Machine-learning estimates, not calculations

## wurtzite zinc monoxide [P6₃mc, no. 186], Br–vacancy pair moving on the O sublattice, q=+3
ML-predicted HSE results
migration barrier: 1.65 eV

## 4H-carborundum [P6₃mc, no. 186], I–vacancy pair moving on the C sublattice, q=+1
ML-r²SCAN results
migration barrier: 4.84 eV